Compound, Symmetry, Method, Permittivity at 633 nm (ε1)
orthorhombic RhScZr2, Cmcm, ML-r2SCAN meta-GGA, -3.7
monoclinic BBa3Ge6Sc13, Pc, ML-r2SCAN meta-GGA, 5.1
orthorhombic AlAsCo, Pnma, ML-r2SCAN meta-GGA, 8.1
monoclinic IrRu3Te8, P2/m, ML-r2SCAN meta-GGA, 17.3
trigonal Ca3GaZn2, P-3m1, ML-r2SCAN meta-GGA, -5.0
Sc15Ta12V8, P63/m, ML-r2SCAN meta-GGA, -0.9
trigonal Fe9GaNi2, P-3m1, ML-r2SCAN meta-GGA, -5.4
tetragonal AgAu2Sr5, I4/mcm, ML-r2SCAN meta-GGA, -10.2
tetragonal AlCuSn8Ti16, I4/mmm, ML-r2SCAN meta-GGA, 1.3
rhombohedral CaMg2Ni9, R-3m, ML-r2SCAN meta-GGA, -9.0
tetragonal AlRu5Sc2Si2, P4/mbm, ML-r2SCAN meta-GGA, 9.0
tetragonal Pd5Si2Y, I4/mmm, ML-r2SCAN meta-GGA, -0.6
Sc3RuAg2, R3m, ML-r2SCAN meta-GGA, -1.6
Re2CoInC, P4/mmm, ML-r2SCAN meta-GGA, 4.0
monoclinic PSbSc4Te2, P2/m, ML-r2SCAN meta-GGA, 6.3
orthorhombic GeMn4Ru, Cmmm, ML-r2SCAN meta-GGA, 4.8
tetragonal Mg12SbZn3, P4/mmm, ML-r2SCAN meta-GGA, -26.1
tetragonal Ag4Au13CuMg3, I4/mcm, ML-r2SCAN meta-GGA, -15.6
AgIn2GeTe4, P2/m, ML-r2SCAN+rVV10, 9.4
Nb6RuMg, Pm-3, ML-r2SCAN meta-GGA, -11.9
tetragonal AlHf2Ti, P4/mmm, ML-r2SCAN meta-GGA, -3.6
tetragonal Ag4InMg2Ta5W4, P-4m2, ML-r2SCAN meta-GGA, 2.5
tetragonal AuTi5, P4/mmm, ML-r2SCAN meta-GGA, -4.0
tetragonal Fe7Ge2Sc3, I4/mmm, ML-r2SCAN meta-GGA, -2.2